Calculated results with some random noise added

approximate HSE06 run on 4H-SiC, Sc(Si)-F(i) pair finished: (0/2-) transition level below the conduction band = 1.4 eV
approximate HSE06 run on MgO in Fm-3m, Na on Mg's site next to Na on Mg's site finished: (0/-) acceptor level below the conduction band = 5.74 eV
approximate HSE06 run on wurtzite ZnO, diffusion of interstitial Pd, singly positive, unpaired electrons: 1 finished: migration energy barrier Em parallel to the (0 0 1) plane = 1.02 eV
approximate HSE06 run on monoclinic HfO2 in #14, In(Hf)-Si(Hf) pair (remark: some electrons of In_Hf–Si_Hf(-2) may be the host's own) finished: binding energy Eb for In(Hf)⁻ + Si(Hf)⁻ -> (In(Hf)–Si(Hf))²⁻ (energy released on pairing) = 0.22 eV
approximate HSE06 run on diamond cubic Si, B(Si)-Sn(Si) pair finished: binding energy Eb for neutral pair from neutral constituents (energy released on pairing) = 0.01 eV
approximate HSE06 run on bixbyite In2O3 in #206, Mo(In)-Zr(In) pair finished: binding energy Eb for Mo(In)³⁺ + Zr(In)⁺ -> (Mo(In)–Zr(In))⁴⁺ (energy released on pairing) = -0.83 eV
approximate HSE06 run on monoclinic ZrO2, Ta(Zr)-v(O) pair finished: binding energy Eb for Ta(Zr)⁺ + v(O)⁰ -> (Ta(Zr)–v(O))⁺ (energy released on pairing) = 0.13 eV
approximate r2SCAN run on Ta in Im-3m, Sn migration by the vacancy mechanism, bcc, on Ta's site, paired with a vacancy of Ta finished: 3D migration barrier = 1.05 eV
approximate HSE06 run on zinc-blende Si0.5Ge0.5, B(Ge)-H(i) pair, alloy in an ordered configuration finished: binding energy Eb for B(Ge)⁻ + H(i)⁻ -> (B(Ge)–H(i))²⁻ (energy released on pairing) = -0.24 eV
approximate r2SCAN run on C54 TiSi2, diffusion of Si-site Ge via Si vacancies finished: migration energy along [3 -1 0] = 1.1 eV
approximate HSE06 run on alpha-quartz SiO2 in #154, B(Si)-N(O) pair finished: (+/0) donor level above the valence band = 2.3 eV
approximate HSE06 run on wurtzite GaN, C(Ga)-Zn(Ga) pair finished: binding energy Eb for Fermi level in the middle of the gap (energy released on pairing) = 0.55 eV
approximate HSE06 run on BN in F-43m, C on B's site next to Si on B's site finished: binding energy Eb for C(B)⁻ + Si(B)⁺ -> (C(B)–Si(B))⁰ (energy released on pairing) = 2.17 eV
approximate HSE06 run on anatase (TiO2), Nb(Ti)-v(O) pair (remark: at or just beyond a band edge in HSE06) finished: (3+/2+) triple donor level above the valence band = 3.75 eV
approximate HSE06 run on α-quartz GeO2 in #152, P(Ge)-v(Ge) pair (remark: the host may rearrange around P_Ge–v_Ge(+1); P_Ge–v_Ge can rearrange into a lower defect; v_Ge can rearrange into a lower defect) finished: binding energy Eb for Fermi level in the middle of the gap (energy released on pairing) = 0.95 eV
approximate r2SCAN run on rhombohedral LaAlO3, diffusion of interstitial Sn, net charge +4 (remark: In r2SCAN a form with the displaced host atom further from the guest, or the host further rearranged, lies up to 0.5 eV below the lowest compact form) finished: 3D migration barrier = 2.55 eV
approximate HSE06 run on HfSiO4 in I41/amd, La on Hf's site next to Y on Hf's site finished: binding energy Eb for Fermi level in the middle of the gap (energy released on pairing) = -0.06 eV
approximate HSE06 run on cubic Sc2O3 in Ia-3, vacancy of O next to a vacancy of O finished: binding energy Eb for v(O)⁰ + v(O)⁰ -> (v(O)–v(O))⁰ (energy released on pairing) = 0.33 eV
approximate HSE06 run on rhombohedral LiTaO3, diffusion of interstitial Ni, doubly positive, unpaired electrons: 2 finished: migration energy barrier Em parallel to the (0 0 1) plane = 1.84 eV
approximate HSE06 run on β-Ga2O3, diffusion of interstitial F, singly negative finished: migration energy along [0 1 0] = 0.02 eV
approximate HSE06 run on InGaZnO4 in #10, Mg(Zn)-Zn(Ga) pair, alloy in an ordered configuration finished: binding energy Eb for Mg(Zn)⁰ + Zn(Ga)⁻ -> (Mg(Zn)–Zn(Ga))⁻ (energy released on pairing) = 0.52 eV
approximate r2SCAN run on hexagonal La2O3, diffusion of interstitial Br, singly positive finished: migration energy barrier Em parallel to the (0 0 1) plane = 2.35 eV
approximate HSE06 run on ordered Hf0.5Zr0.5O2 in #7, Ga(Hf)-W(Hf) pair, alloy in an ordered configuration (remark: some electrons of Ga_Hf–W_Hf(-7) may be the host's own; Ga_Hf–W_Hf(-7) may not be converged; the host may rearrange around Ga_Hf–W_Hf(-7); some electrons of Ga_Hf(-3) may be the host's own; the host may rearrange around Ga_Hf(-3); some electrons of W_Hf(-6) may be the host's own; W_Hf(-6) may not be converged; the host may rearrange around W_Hf(-6); a level of Ga_Hf–W_Hf may be missing) finished: binding energy Eb for Fermi level at the conduction band minimum (energy released on pairing) = 0.01 eV
approximate HSE06 run on w-AlN, Mg(Al)-Zn(Al) pair finished: binding energy Eb for Fermi level at the conduction band minimum (energy released on pairing) = -0.72 eV